Surrogate-model predictions

ML-predicted HSE06 gives interstitially diffusing Cr with charge 0 in bulk 2H-WS2 a migration enthalpy of 1.04 eV. surrogate HSE06 predicts that the +2 state of the Ag interstitial in InP (zinc-blende) has a kinetic barrier to long-range diffusion of 0.64 eV. ML-HSE06 gives Sb on interstitial sites with charge +1 in ZrO2 (P42/nmc) (tetragonal) a migration barrier of 1.27 eV. ML-r2SCAN predicts that the Ge interstitial [+2] in TiO2 (P42/mnm) (rutile) has a migration barrier of 0.88 eV. ML-predicted r2SCAN predicts that C atom at an interstitial site [-2] in ZrSiO4 (I41/amd) (zircon-type) has a migration barrier of 1.48 eV. ML-r2SCAN predicts that vacancy-mediated antimony diffusion in CaF2 (Fm-3m) (fluorite-type, on Ca's site, paired with a vacancy of Ca, charge +1) has a kinetic barrier to long-range diffusion of 2.66 eV. surrogate r2SCAN gives mobile interstitial Hf in the +4 charge state in β-Si3N4 an energy barrier for diffusion (excluding formation) of 0.8 eV. ML-estimated r2SCAN predicts that interstitial K carrying total charge +1 in litharge-type SnO has a rate-limiting migration barrier of 0.6 eV. ML-r2SCAN predicts that B migration by the vacancy mechanism in MgO (Fm-3m) (rock-salt, on Mg's site, paired with a vacancy of Mg, charge -1) has a long-range migration barrier of 2.12 eV. estimated HSE06 gives Cl interstitial in charge state +3 in Al2O3 (R-3c) (corundum) a diffusion barrier of 2.71 eV. estimated r2SCAN gives Zr_Ga with a neighbouring V_Ga carrying total charge -2 in GaN (P63mc) (wurtzite) a migration barrier of 2.38 eV. surrogate HSE06 predicts that the -1 state of Cu(i) in silicon has a long-range migration barrier of 0.59 eV. ML-predicted r2SCAN predicts that the interstitial In atom, q = +3 in HfO2 (Pca21) (polar orthorhombic) has a migration enthalpy of 2.15 eV. estimated r2SCAN gives Hf on interstitial sites carrying total charge +4 in Y3Al5O12 (Ia-3d) (garnet) a migration enthalpy of 1.74 eV. ML-estimated r2SCAN gives the +1 state of diffusing Ti interstitials in zinc-blende CdTe a migration barrier of 1.02 eV. ML-r2SCAN gives Br migration by the interstitial mechanism in Ga2O3 (C2/m) (β-phase, charge +3) a hopping barrier for long-range diffusion of 0.69 eV. ML-estimated r2SCAN gives P in interstitial configuration, q = -1 in MoS2 (P63/mmc) (bulk 2H) a migration barrier of 0.97 eV. ML-r2SCAN predicts that the +6 state of W atom at an interstitial site in BeO (wurtzite) has a kinetic barrier to long-range diffusion of 3.8 eV. ML-r2SCAN predicts that Ta_Si–V_Si pair in TiSi2 (C54) has an activation energy for migration of 1.57 eV. ML-r2SCAN gives migration of interstitial Au in YOF (R-3m) (rhombohedral, charge -1) a diffusion barrier of 1.46 eV. estimated r2SCAN predicts that W on the In site paired with a In vacancy, q = 0 in In2O3 (bixbyite) has a migration barrier of 3.38 eV. ML-r2SCAN predicts that Bi_Ni bound to a nearest-neighbour Ni vacancy in orthorhombic NiSi has a diffusion barrier of 2.51 eV. ML-r2SCAN gives Ta(i), q = 0 in bulk 2H-WSe2 a kinetic barrier to long-range diffusion of 1.71 eV. ML-r2SCAN gives the Se interstitial, q = 0 in HfSiO4 (zircon-type) a long-range migration barrier of 0.38 eV. ML-estimated r2SCAN gives vacancy-assisted O on Si sites (with V_Si) [0] in SiC (F-43m) (3C) a kinetic barrier to long-range diffusion of 6.81 eV. surrogate r2SCAN gives interstitial vanadium diffusion in cuprite cuprous oxide (charge state 0) a migration barrier of 0.69 eV. ML-r2SCAN gives vacancy-mediated Ba_Ti (V_Ti partner) in rock-salt TiC a migration enthalpy of 4.88 eV. surrogate HSE06 predicts that Ca on interstitial sites in charge state +2 in cubic BN has an energy barrier for diffusion (excluding formation) of 2.1 eV. ML-HSE06 predicts that P in interstitial configuration carrying total charge 0 in ZnTe (zinc-blende) has a migration barrier of 0.6 eV. ML-r2SCAN gives Si(i), q = -2 in La2O3 (P-3m1) (hexagonal) a long-range migration barrier of 1.14 eV. surrogate HSE06 gives Ni in interstitial configuration [+1] in AlN (wurtzite) a rate-limiting migration barrier of 1.07 eV. surrogate r2SCAN gives vacancy-assisted Mn on Si sites (with V_Si) in CoSi2 (fluorite-type) an activation energy for migration of 1.88 eV.